Output of a DFT surrogate for possibly hypothetical materials

Formula & Space group & System & Method & Remark & Result \\
\hline
Ba3Sn2O7 & No. 139 & pair of Ba_Sn and Sn_Ba antisite defects, charge: 0 & ML-DFT (r2SCAN) & - & E_f (close antisite pair) 6.68 eV \\
La4ZrZnSb2Ir6O27 & No. 6 & - & ML-DFT (r2SCAN) & - & bulk modulus K 158 GPa \\
BaCa2ZnSi2O8 & No. 147 & Si-site vacancy & ML-r2SCAN with HSE06 band edges & further charges may be stable & trap level Et − Ev (0/+) 1.76 eV \\
Zn0.52Ti0.48O0.755N0.483 glass & - & - & ML-r2SCAN with HSE06's shift & a learned potential made the glass; this method failed a lab check & estimated optical gap E_opt from Tauc extrapolation 3.08 eV \\
ordered NaCuMg0.5Zn0.5Te2 & No. 6 & H interstitial defect & an ML model of the study of a defect (r2SCAN, against HSE06's band edges) & further charges may be stable & defect formation energy for a midgap Fermi level, minimized over the allowed atomic chemical potentials 1.21 eV \\
La2Cr9MoC8 & Pnma & - & ML-DFT (r2SCAN) & - & Drude plasma frequency calculated with r2SCAN 1.42 eV \\
GaSbF4 & No. 12 & - & ML-r2SCAN+U & - & effective mass of a hole (m*h) 1.57 m_e \\
Na2Mn16AgSnP24 & No. 69 & - & ML-PBEsol + spin-orbit coupling & - & resistivity ρ at 300 K 104 μΩ-cm \\
ordered Hf0.875Zr0.125V2O6 & No. 136 & - & ML-r2SCAN+U & - & effective mass of a hole (m*h) 9.3 m_e \\
amorphous Hf88Al7La5 oxide & - & - & ML-DFT (r2SCAN) & a learned potential made the glass & low-frequency dielectric constant 18.9 \\
Sr0.67Te0.33O0.558N0.515 glass & - & - & ML-DFT (r2SCAN) & a learned potential made the glass & low-frequency dielectric constant 14.3 \\
CuScO2 & No. 194 & H interstitial defect & ML-DD-RSH-CAM & further charges may be stable & trap level Et − Ev (0/+) 1.83 eV \\
a-Hf0.6Ga0.4O1.1N0.47/Ge7Sn & - & - & ML-r2SCAN with hybrid band edges & a learned potential made the glass; this method failed a lab check & conduction band offset (Hf0.6Ga0.4O1.1N0.47 relative to Ge7Sn) 2.21 eV \\
Ba5In6WO16 & No. 55 & - & ML-hybrid DFT (HSE06) & - & static dielectric constant κ 19.4 \\
ScPt/In2AsP (110) stack & - & - & ML-r2SCAN with HSE06 band edges & this method failed a lab check & electron Schottky barrier -0.20 eV \\
ZnTlVF6 & Cc & - & ML-r2SCAN+U & without LO-TO splitting & highest Γ-point phonon frequency 580 cm⁻¹ \\
Ta6Ga4Te6O39 & P1 & - & ML-DFT (r2SCAN) & - & static dielectric constant κ 18.3 \\
Ga0.375In0.625P/GaAs heterojunction on AlAs0.875Sb0.125(110) & - & - & ML-HSE06 + spin-orbit coupling & this method failed a lab check & valence-band offset (In0.625Ga0.375P minus GaAs) -0.47 eV \\
SrSn0.25Ti0.75O3/PbTiO3 on Sr0.5Pb0.5HfO3(001) & - & - & an ML model of a dielectric-dependent hybrid + spin-orbit coupling & this method failed a lab check & valence-band offset (SrSn0.25Ti0.75O3 minus PbTiO3) -0.88 eV \\
BaSr7Mg5 & P31m & - & ML-DFT (r2SCAN) & - & ωp 2.14 eV \\
HfNb3C4 & R-3m & neutral C vacancy, C-rich & ML-DFT (r2SCAN) & - & ΔEf 0.05 eV \\
R-3c AlF3 (10-14)/P21/c HfO2 (111) & - & - & ML-r2SCAN+rVV10 with HSE06 band edges & - & valence-band offset (AlF3 minus HfO2) -3.64 eV \\
33.3Ga2O3-46.7SnO2-20ZnO glass (mol%) & - & - & ML-r2SCAN+rVV10 & a learned potential made the glass & tensile modulus 122 GPa \\
Zr3BN & No. 63 & (170) face & ML-DFT-PBEsol & - & work function Φ 3.69 eV \\
69.3HfO2-17.6Ta2O5-13.1Al2O3 glass (mol%) & - & - & ML-r2SCAN+rVV10 & a learned potential made the glass & density 8.09 g/cm^3 \\
Sc8Se3O4 & No. 12 & - & ML-DFT (r2SCAN) & - & formation energy from the elements -2.35 eV atom⁻¹ \\
As36Ga24Te40 glass & - & - & ML-r2SCAN+D3 & a learned potential made the glass & E_form -0.11 eV atom⁻¹ \\
Zn9Nd2O12 & No. 12 & (110) face & ML-DFT (r2SCAN) & 4f levels left out & VBM depth below vacuum 5.47 eV \\
(H3O)Cl·2H2O & No. 9 & - & ML-r2SCAN+rVV10 & - & estimated band gap 5.82 eV \\
YRh4Si2 & No. 65 & (130) face & ML-DFT (r2SCAN) & - & γ_surf 1.86 J m-2 \\
Ba3B22C13 & No. 1 & - & ML-DFT (r2SCAN) & - & formation energy from the elements -0.28 eV atom⁻¹ \\
AuIrTe2 & No. 166 & - & ML-r2SCAN and r2SCAN+rVV10 & - & optical permittivity ε_opt 12.6 \\